formula	method	remark	interfacial cleavage energy [J m⁻²]
spinel-type ZnAl2O4(001) with a Mo(110) overlayer	ML-r2SCAN+rVV10	this method failed a lab check	1.30
VSi-ended A15-type V3Si(001) with an Ir(111) overlayer	ML-r2SCAN+rVV10	this method failed a lab check	5.37
B-type pentoxide-type Ta2O5(110) with a Mg(0001) overlayer	ML-r2SCAN+rVV10	this method failed a lab check	1.05
ZrO2(101) (tetragonal zirconia type) with a Ce(001) overlayer	ML-r2SCAN+rVV10	this method failed a lab check	1.80
Si3N4(10−10) (β-silicon nitride type) with a Be(0001) overlayer	ML-r2SCAN+rVV10	this method failed a lab check	2.22
orthorhombic perovskite-type YAlO3(100) with a Ce(111) overlayer	ML-r2SCAN+rVV10	this method failed a lab check	1.73
Sr-ended cubic perovskite-type SrMoO3(001) with an Ag(001) overlayer	ML-r2SCAN+rVV10	this method failed a lab check	1.03
Sn(100) on IrO2(110) (rutile structure)	ML-r2SCAN+rVV10	this method failed a lab check	2.27
Ru-ended caesium chloride-type RuSi(111) with a CuZn(110) overlayer	ML-r2SCAN+rVV10	this method failed a lab check	2.84
SiO2(001) (α-cristobalite type) with a CoAl(110) overlayer	ML-r2SCAN+rVV10	this method failed a lab check	1.96
orthorhombic perovskite-type LaInO3(100) with a RuAl(110) overlayer	ML-r2SCAN+rVV10	this method failed a lab check	2.01
Ta-ended aluminium diboride-type TaB2(0001) with a Pd(001) overlayer	ML-r2SCAN+rVV10	this method failed a lab check	5.69
N-ended δ-MoN-type MoN(11−20) with a Nb(110) overlayer	ML-r2SCAN+rVV10	this method failed a lab check	4.17
rutile-type IrO2(101) with a Cr(110) overlayer	ML-r2SCAN+rVV10	this method failed a lab check	4.45
orthorhombic perovskite-type LaInO3(010) with a Sr(001) overlayer	ML-r2SCAN+rVV10	this method failed a lab check	2.76
MnP-type PdSi(111) with a Ru(0001) overlayer	ML-r2SCAN+rVV10	this method failed a lab check	3.96
rock salt-type ZrN(001) with an Al(111) overlayer	ML-r2SCAN+rVV10	this method failed a lab check	1.79
Na(110) on PdCoO2(01−11) (delafossite structure)	ML-r2SCAN+rVV10	this method failed a lab check	1.91
ζ-Fe2N-type W2C(101) with a Be(0001) overlayer	ML-r2SCAN+rVV10	this method failed a lab check	3.55
B-ended aluminium diboride-type ZrB2(0001) with a V(110) overlayer	ML-r2SCAN+rVV10	this method failed a lab check	6.59
O-ended delafossite-type PdCoO2(0001) with a Zn(0001) overlayer	ML-r2SCAN+rVV10	this method failed a lab check	2.39
α-MoB-type MoB(112) with a Pb(111) overlayer	ML-r2SCAN+rVV10	this method failed a lab check	1.68
FeB-type TiB(210) with a Re(0001) overlayer	ML-r2SCAN+rVV10	this method failed a lab check	4.90
MnP-type PdSi(011) with an Al3Sc(111) overlayer	ML-r2SCAN+rVV10	this method failed a lab check	2.35